Formula; Symmetry; System; Functional; Remark; Result
Si/Si0.71875Ge0.15625Sn0.125 heterojunction, (001) orientation, at the in-plane lattice constant of Ge; -; -; ML-HSE06+SOC; this method failed a lab check; hole barrier from the first layer into the second -0.18 eV
Rb5Ag7P2Se17; C2/c; (010) surface; an ML model of the study of adsorption in HSE06+D4 (starting from r2SCAN+rVV10's structures); -; adsorption energy of H by HSE06+D4 0.24 eV
Ti5Si3(10-10)/Pb3O4(100) stack; -; -; ML-r2SCAN+rVV10 with HSE06 band edges; this method failed a lab check; electron barrier -0.03 eV
KY3As2Se2; R-3m; -; ML-r2SCAN+rVV10; -; bulk modulus 56 GPa